Estimated by a model fitted to DFT

estimated r2SCAN+rVV10 run on Fm-3m Fe3Al(110) on C2/m Gd3BiO3(100) (remark: this method failed a lab check: work of separation) finished: work of separation = 2.3 J/m²
estimated r2SCAN+rVV10 run on yttrium monosilicide (001) [Cmcm] deposited on molybdenum disulfide (0001) [R3m] (remark: this method failed a lab check: work of separation) finished: work of separation = 0.9 J/m²
estimated r2SCAN+rVV10 run on P63/mmc WB2(0001) on Cmc21 Ge2ON2(100) (remark: this method failed a lab check: work of separation) finished: work of separation = 3.7 J/m²
estimated r2SCAN+rVV10 run on PrCd(110) [Pm-3m] deposited on radium fluoride (111) [Fm-3m] (remark: this method failed a lab check: work of separation) finished: work of separation = 0.7 J/m²
estimated r2SCAN+rVV10 run on tantalum disilicide (10-10) [P6_422] deposited on niobium pentoxide (001) [C2/c] (remark: this method failed a lab check: work of separation) finished: work of separation = 2 J/m²
estimated r2SCAN+rVV10 run on pentatitanium trisilicide (10-10) [P6_3/mcm] deposited on calcium oxide (100) [Fm-3m] (remark: this method failed a lab check: work of separation) finished: work of separation = 1.3 J/m²
estimated r2SCAN+rVV10 run on Ti2GaN(0001) [P6_3/mmc] deposited on praseodymium oxytelluride (101) [I4/mmm] (remark: this method failed a lab check: work of separation) finished: work of separation = 1.6 J/m²
estimated r2SCAN+rVV10 run on sodium bromide (100) [Fm-3m] deposited on strontium fluoride (111) [Fm-3m] finished: work of separation = 0.3 J/m²
estimated r2SCAN+rVV10 run on aluminum(110) [Fm-3m] deposited on rubidium auride (100) [Pm-3m] (remark: this method failed a lab check: work of separation) finished: work of separation = 1.5 J/m²
estimated r2SCAN+rVV10 run on P63/mmc Be(0001) on P6/mmm YbSi2(11-20) finished: work of separation = 1.7 J/m²
estimated r2SCAN+rVV10 run on indium(110) [I4/mmm] deposited on SrGd2O4(100) [Pnma] (remark: this method failed a lab check: work of separation) finished: work of separation = 0.8 J/m²
estimated r2SCAN+rVV10 run on scheelite-type YLF(101)–palladium(001) interface (remark: this method failed a lab check: a work of adhesion's change between two substrates) finished: work of separation = 0.5 J/m²
estimated r2SCAN+rVV10 run on I4/mcm W5Si3(100) on P4132 Ta3Al2C(100) finished: work of separation = 3.6 J/m²
estimated r2SCAN+rVV10 run on strontium zirconate (110) [Pm-3m] deposited on beryllium selenide (110) [F-43m] finished: work of separation = 1.1 J/m²
estimated r2SCAN+rVV10 run on MnP-type nickel monosilicide (210)–titanium aluminide (101) interface (remark: this method has passed no lab check, and failed one on pairs that react) finished: work of separation = 3.3 J/m²
estimated r2SCAN+rVV10 run on zirconium(10-10) [P6_3/mmc] deposited on xenon(100) [Fm-3m] (remark: this method failed a lab check: work of separation) finished: work of separation = 0.3 J/m²
estimated r2SCAN+rVV10 run on Pm-3m ZrRh3(100) on I4/mcm Mo2B(001) finished: work of separation = 5.9 J/m²
estimated r2SCAN+rVV10 run on P6/mmm NbAu2(10-10) on Cmc21 Cs2S3(110) (remark: this method failed a lab check: work of separation) finished: work of separation = 1.2 J/m²
estimated r2SCAN+rVV10 run on Ni2In3(01-11) [P-3m1] deposited on TiW(111) [Fd-3m] [bcc (111)] finished: work of separation = 3.2 J/m²
estimated r2SCAN+rVV10 run on platinum(100) [Fm-3m] deposited on Mn2Au(001) [I4/mmm] finished: work of separation = 4.8 J/m²
estimated r2SCAN+rVV10 run on platinum digermanide (110) [Pnnm] deposited on gallium antimonide (110) [F-43m] (remark: this method failed a lab check: work of separation) finished: work of separation = 0.9 J/m²
estimated r2SCAN+rVV10 run on tantalum nitride (10-10) [P-6m2] deposited on titanium monoboride (001) [Pnma] finished: work of separation = 2.8 J/m²
estimated r2SCAN+rVV10 run on TiTc(100) [Pm-3m] deposited on Ca2PI(0001) [R-3m] (remark: this method failed a lab check: work of separation) finished: work of separation = 0.6 J/m²
estimated r2SCAN+rVV10 run on iron palladium (101) [P4/mmm] deposited on thallium iodide (010) [Cmcm] (remark: this method failed a lab check: work of separation) finished: work of separation = 0.8 J/m²